| Compound | Symmetry | Case | Functional | Remark | Result |
|---|---|---|---|---|---|
| PtHf2S5 | P-3m1 | - | ML-r2SCAN+rVV10 | - | predicted energy band gap 0.00 eV |
| K2Li2Ge4TeS8 | No. 9 | - | ML-r2SCANh | without LO-TO splitting | maximum zone-center phonon frequency (no LO-TO splitting) 460 cm^-1 |
| Ca2AgGe3 | No. 69 | point defect V_Ca^{0}, calcium chemical potential at its upper limit | ML-DFT-r2SCAN | - | E_form 2.86 eV |
| Mg6TiSe8 | No. 225 | point defect Ti_Mg, defect formation energy minimized over growth conditions | ML-r2SCAN+rVV10 with HSE06 band edges | further charges may be stable | formation energy for EF in the middle of the band gap -0.34 eV |
| Al3Nb2B6 | Cmmm | - | ML-DFT-PBEsol | - | ΔHf -0.49 eV atom⁻¹ |
| Au2Al2Te3S | C2 | Te vacancy | ML-DD-RSH-CAM | further charges may be stable | charge-state transition level (0/-) referenced to the VBM 1.19 eV |
| La10Zn18Fe2Sn12Ir3Pd5 | No. 157 | - | ML-DFT-r2SCAN | - | predicted energy band gap 0.00 eV |
| RbSnI3 (rubidium tin iodide) | No. 62 | - | ML-r2SCAN and r2SCAN+rVV10 | - | static dielectric constant κ 18.6 |
| AlInAs2(100) [P-4m2] [zincblende (110)] deposited on B6O(10-11) [R-3m] | - | - | ML-r2SCAN+rVV10 with HSE06 band edges | - | valence-band edge of AlInAs2 above that of B6O 0.57 eV |
| KRbSi2H2 | No. 2 | - | ML-r2SCAN+rVV10 | - | hole eff. mass 1.28 m_0 |
| Al host with Te solute at T = 750 K | - | - | ML-DFT-r2SCAN | - | Gibbs energy of GB segregation -1.07 eV |
| amorphous Si62Zr30Sr8 oxide | - | - | ML-r2SCAN with HSE06's shift | a learned potential made the glass; this method failed a lab check | predicted E_Tauc 5.84 eV |
| Ac3Al5SnO14 | No. 150 | at T = 300 K | ML-DFT-r2SCAN | - | lattice thermal conductivity κ_pure of isotopically pure material 2.56 W/m-K |
| Na2Zr2O5 | Pnna | - | ML-DFT-HSE06 | - | predicted energy band gap 5.66 eV |
| BaNdNi2O5 | No. 123 | - | ML-r2SCAN+U | 4f levels left out | predicted energy band gap 0.00 eV |
| 55.7Sc2O3·33Al2O3·11.3SiO2 glass | - | - | ML-r2SCAN+rVV10 | a learned potential made the glass | Young's modulus 135 GPa |
| La2O2S(01-11) [P-3m1] deposited on Ca3AsN(001) [Pnma], coincidence cell 2 | - | - | ML-r2SCAN+rVV10 with HSE06 band edges | - | valence-band edge of La2O2S above that of Ca3AsN -3.01 eV |
| GeUC2 | I-42d | (111) surface | ML-DFT-r2SCAN | - | E_surf 1.24 J/m2 |
| Zn2PdGeO4(OH)2 | No. 14 | - | ML-r2SCAN+U | - | hole eff. mass 4.3 m_0 |
| ScAgN2 | No. 62 | - | ML-DFT-r2SCAN | - | predicted energy band gap 0.00 eV |
| SrNb2O4 | No. 57 | point defect Cl_O | ML-r2SCAN with HSE06 band edges | further charges may be stable | charge-state transition level (0/-) referenced to the VBM 0.88 eV |
| non-crystalline Zr53Cu31Ni16 | - | - | ML-DFT-r2SCAN | a learned potential made the glass; the modulus is about 15% above a fully relaxed glass's | Young's modulus 77 GPa |
| Cu5Si (pentacopper silicide) | No. 164 | Cu and Si on each other's sites, charge: 0 | ML-DFT-r2SCAN | - | antisite pair formation energy (nearby sites) 0.11 eV |
| LiFeAlH6 | No. 146 | - | ML-r2SCANh | - | predicted energy band gap 2.95 eV |